{"formula": "Au-Mo-Tc compound AuMoTc2", "sg": "Fm-3m", "xc": "ML-r2SCAN", "resistivity at 300 K [μΩ cm]": 26.1}
{"formula": "Ca2Mg2Rh", "sg": "Fmmm", "xc": "ML-r2SCAN", "resistivity at 300 K [μΩ cm]": 15.3}
{"formula": "TiOAl2", "sg": "P4/nmm", "xc": "ML-PBEsol + SOC", "resistivity at 300 K [μΩ cm]": 26.4}
{"formula": "Y-Ni-Ga compound YNiGa", "sg": "P-62m", "xc": "ML-r2SCAN", "resistivity at 300 K [μΩ cm]": 49}